Machine-learning estimates for materials that may not exist (not simulated directly):

1. Au5SnBi (P4/mmm): ML-r²SCAN cohesive energy 3.19 eV/atom
2. Ca3TaW7N6 (Pmma): ML-r²SCAN cohesive energy 6.70 eV/atom